Surrogate-model predictions

3C-SiC, one Mn atom in an interstitial position and the Si vacancy side by side
functional: ML-HSE06
energy gain upon v_Si(0) + Mn_i(+1) → v_Si–Mn_i(+1): 3.94 eV